Formula & Symmetry & Functional & Δn at 589 nm \\
\hline
Pd$_2$FrF$_5$ & Fdd2 & ML-r²SCAN shifted to the HSE06 gap & 0.115 \\
Hf$_2$LiK$_3$S$_6$ & P$\bar{3}$1m & an ML model of an independent-particle absorption spectrum (r²SCAN, shifted to HSE06's gap) & 0.209 \\
Sn$_2$Tl$_2$TeS$_4$ & P2$_1$ & ML-r²SCAN+rVV10 shifted to the HSE06 gap & 0.26 \\
LiCN$_2$H & Pbcm & ML-r²SCAN shifted to the HSE06 gap & 0.50 \\
HgAg$_2$SiTeS$_3$ & Cm & ML-r²SCAN shifted to the HSE06 gap & 0.37 \\
Ba3NaBeH9 & Fm-3m & ML-r²SCAN+rVV10 shifted to the HSE06 gap & 0.0051 \\
AgBa$_2$Br$_3$ & P2$_1$/m & ML-r²SCAN+rVV10 shifted to the HSE06 gap & 0.247 \\
Ti$_2$Li$_4$RbS$_8$ & P6$_3$ & ML-r²SCAN shifted to the HSE06 gap & 0.207 \\
Ge$_{20}$H$_{20}$N$_4$ & P$\bar{1}$ & ML-r²SCAN+rVV10 shifted to the HSE06 gap & 0.73 \\
C$_4$H$_2$OS$_4$ & P2$_1$/c & ML-r²SCAN+rVV10 shifted to the HSE06 gap & 0.41 \\
CsMnSe$_2$O$_8$ & C2/m & ML-r²SCAN shifted to the HSE06 gap & 0.076 \\
Sr2MnTiO5 & Fmmm & ML-r²SCAN+U shifted to the HSE06 gap & 0.079 \\